Compound, Method, Remark, Electron barrier [eV]
amorphous Ho0.5Sr0.5O1.07N0.12 on Ge, ML-r2SCAN with hybrid band edges, a learned potential made the glass; this method failed a lab check; 4f levels left out, 1.86
a-Mg0.9La0.1O0.64N0.27/InAlAs2 insulator-semiconductor interface, ML-r2SCAN with hybrid band edges, a learned potential made the glass; this method failed a lab check, 0.66
a-AlGaO3/GaN insulator-semiconductor interface, ML-r2SCAN with hybrid band edges, a learned potential made the glass; this method failed a lab check, 1.33
a-Ta0.6Ho0.4O1.8N0.2/GaN insulator-semiconductor interface, ML-r2SCAN with hybrid band edges, a learned potential made the glass; this method failed a lab check; 4f levels left out, 1.30
a-As2Zr2O9/monolayer MoSe2 insulator-semiconductor interface, ML-r2SCAN with hybrid band edges, a learned potential made the glass; this method failed a lab check, 1.10
a-Ga0.6Ge0.4O1.7/4H-SiC insulator-semiconductor interface, ML-r2SCAN with hybrid band edges, a learned potential made the glass; this method failed a lab check, -0.64
amorphous K0.9Nb0.1O1.6 on monolayer MoS2, ML-r2SCAN with hybrid band edges, a learned potential made the glass; this method failed a lab check, 2.96
a-N0.9Ta0.1O2.5/InP insulator-semiconductor interface, ML-r2SCAN with hybrid band edges, a learned potential made the glass; this method failed a lab check, 2.79
a-Ga2Zr2O7/Ga2AsP insulator-semiconductor interface, ML-r2SCAN with hybrid band edges, a learned potential made the glass; this method failed a lab check, 0.84
a-Nb0.7Al0.3O2.2/Ge insulator-semiconductor interface, ML-r2SCAN with hybrid band edges, a learned potential made the glass; this method failed a lab check, 1.35
a-V2O5/monolayer WSe2 insulator-semiconductor interface, ML-r2SCAN with hybrid band edges, a learned potential made the glass; this method failed a lab check, -0.61
amorphous Hf0.8Si0.2O1.22N0.52 on 4H-SiC, ML-r2SCAN with hybrid band edges, a learned potential made the glass; this method failed a lab check, 0.58
a-Ba2Ho2O5/4H-SiC insulator-semiconductor interface, ML-r2SCAN with hybrid band edges, a learned potential made the glass; this method failed a lab check; 4f levels left out, -0.28
a-Ga0.8Hf0.2O1.6/monolayer MoS2 insulator-semiconductor interface, ML-r2SCAN with hybrid band edges, a learned potential made the glass; this method failed a lab check, 0.69
a-Zr0.9P0.1O2.05/monolayer MoS2 insulator-semiconductor interface, ML-r2SCAN with hybrid band edges, a learned potential made the glass; this method failed a lab check, 1.89
a-Hf0.8Y0.2O1.9/Si insulator-semiconductor interface, ML-r2SCAN with hybrid band edges, a learned potential made the glass; this method failed a lab check, 1.58